These notes report only estimates from a machine-learned model of what the named methods would give, not calculations or measurements. Some random noise has been added.

As for a single Sc atom replacing Cu directly beside the Li-on-Cu substitution in cuprite Cu2O, the complex binding energy (sum of the two neutral formation energies minus that of the neutral pair) with ML-HSE06 comes out at 0.8 eV.
System: NiAl(110) in contact with MgF2(100) (rutile structure) across an interface containing 6.4 atoms/nm² of Al (remark: this method failed a lab check: a work of adhesion's change between two substrates); functional: ML-r2SCAN+rVV10; work of separation after relaxation: 0.6 J/m².
For a system consisting of an interface between amorphous Dy0.9Si0.1O1.55 and SiGe(001) containing the Fe_i defect (remark: an idealized interface; a learned potential made the glass), the ML-r2SCAN segregation energy (energy change on moving the dopant from inside the semiconductor to its most stable interface site) is about -2.6 eV.
Going by ML-HSE06, the defect-defect binding energy for one vanadium atom in an interstitial position directly beside Al on the B sublattice in zinc-blende BAs (remark: all defects neutral) should be about 0.6 eV.
Checked the ML-HSE06 pairing energy (isolated neutral defects minus neutral pair, positive if bound) for one Cr atom in place of a host Al atom as a nearest neighbour of an extra Mo atom between lattice sites in rhombohedral LaAlO3 and got about 1.65 eV.
The table lists the ML-HSE06 neutral binding energy (referenced to the two isolated neutral defects, positive if pairing is favoured) for substitutional Hf on the W site paired with an added Zn atom on top of the layer at nearest-neighbour distance in monolayer WS2 as about 2.02 eV.
We consider an overlayer of Pd(001) on cubic perovskite-type SrMoO3(110) with 5.6 atoms of B per square nanometre at the buried interface (remark: this method has passed no lab check, and failed one on pairs that react), for which the ML-r2SCAN+rVV10 work of adhesion (energy per area to part the interface into relaxed surfaces, leaving the impurity where the energy is lower) is 1.8 J/m2.
The value we adopt for the ML-HSE06 pair stabilization energy (energy saved by combining two neutral defects into a neutral complex) of a single F interstitial paired with interstitial Cl at nearest-neighbour distance in bixbyite In2O3 is 1.8 eV.
[ML-HSE06] The neutral-interstitial binding energy for B at an interstitial site trapped by the Ga4V cluster in Si (Fd-3m) is 3.5 eV.
The value we adopt for the ML-HSE06 binding energy (drop in energy from two distant neutral defects to one neutral pair) of SiGe containing one Cu atom in an interstitial position and interstitial W as nearest neighbours is 0.6 eV.
For the Co_i defect and the Mg_Ge substitutional defect side by side in SiGe, ordered as zinc blende (the real alloy is random) (remark: all defects neutral), the pairwise binding energy at the ML-HSE06 level of theory is 2.2 eV.
Estimated neutral binding energy (referenced to the two isolated neutral defects, positive if pairing is favoured) for Si at a site normally held by O and one Ti atom in an interstitial position in adjacent positions in the InGaZnO4 (P2/m) lattice (ML-HSE06): 2.40 eV.
The interface segregation energy (lowest-energy interface site minus semiconductor bulk site) obtained with ML-r2SCAN for In on the Si sublattice placed at the HfH2-on-Si(001) interface (remark: an idealized interface) is -1.4 eV.
ML-HSE06 binding energy (neutral pair relative to its separate neutral parts, positive if bound) for the Ta-on-In substitution as a nearest neighbour of one Ni atom in an interstitial position in bixbyite In2O3: about -0.5 eV.
